# Surrogate-model predictions (not simulated directly)

Q: What does ML-r2SCAN+rVV10 give for the (11-20) surface of WMoSe2S2 (space group P3m1)?
A: The surface energy is 1.95 J/m².

Task: estimate the ML-r²SCAN result for the Sr₁₂CaPd₃Au₈(011̄2) surface (space group R3̄).
Answer: surface energy 0.54 J/m²

Q: What does ML-r²SCAN give for the ZrC₂O₆(010) surface (space group P1̄)?
A: The surface energy is 0.40 J/m².

Task: estimate the ML-r²SCAN result for the GeRu₂O₆(010) surface (space group P2₁/c).
Answer: surface energy 1.42 J/m²

Q: What does ML-r2SCAN+rVV10 give for the (100) surface of HgMg2 (space group I4122)?
A: The surface energy is 0.81 J/m².

Q: What does ML-r²SCAN give for the In₂SnS₄(111) surface (space group Fd3̄m)?
A: The surface energy is 0.21 J/m².

Task: estimate the ML-r²SCAN result for the HfSn₁₅S₃₂(13̄1) surface (space group P1).
Answer: surface energy 0.34 J/m²

Task: estimate the ML-r²SCAN result for the Y₈Th₃Sc₁₆Ge₆S₂₄(102̄) surface (space group P2/m).
Answer: surface energy 0.74 J/m²

Q: What does ML-r²SCAN give for the Pt₄IrCu(111) surface (space group I422)?
A: The surface energy is 1.93 J/m².

Task: estimate the ML-r2SCAN+rVV10 result for the YIn₃Te₆(21̄1̄1) surface (space group P3̄1c).
Answer: surface energy 0.37 J/m²

Q: What does ML-r²SCAN give for the Ca₂₄Sr₁₁LuO₃₆(100) surface (space group P1)?
A: The surface energy is 0.65 J/m².

Task: estimate the ML-r2SCAN+U result for the GaGeMoO₆(100) surface (space group P4₂nm).
Answer: surface energy 1.21 J/m²

Q: What does ML-r²SCAN give for the Y₂Ru(211) surface (space group I4/mcm)?
A: The surface energy is 1.04 J/m².

Q: What does ML-r²SCAN give for the (110) surface of MgZnSn (space group F-43m)?
A: The surface energy is 0.77 J/m².

Q: What does ML-r2SCAN+rVV10 give for the Mg₂CdN₂(011̄2) surface (space group R3̄m)?
A: The surface energy is 1.10 J/m².

Q: What does ML-r2SCAN+rVV10 give for the Bi₄(P₂Se₆)₃(101̄) surface (space group P2₁/c)?
A: The surface energy is 0.26 J/m².